Approximate values: calculated results with some random noise added.

Our approximate HSE06 hybrid DFT estimate of the transition level below conduction band (+2/+1) for F on O's site next to Si on Hf's site in HfSiO4 (I41/amd) is 7.58 eV.
Estimated transition level below conduction band (0/-1) for a Re–C defect pair (ReMo–CS) in 2H-MoS2 (P6_3/mmc) (approximate HSE06 hybrid DFT): about 0.6 eV.
Using approximate HSE06 hybrid DFT, we find that the transition level below conduction band (0/-2) for interstitial F next to interstitial F in InGaZnO4 (P2/m, an ordered alloy) is 1.60 eV.
The approximate HSE06 hybrid DFT result for the transition level below conduction band (+5/+3) of a H–C defect pair (H_i–C_O) in monoclinic Ga2O3 (remark: C_O–H_i(+5) may not be converged; the host may rearrange around C_O–H_i(+5)) is 2.7 eV.
Going by approximate HSE06 hybrid DFT, the transition level below conduction band (+3/+2) for an Y–C defect pair (YAl–CAl) in alpha-Al2O3 (remark: the host may rearrange around C_Al–Y_Al(+3)) should be 7.6 eV.
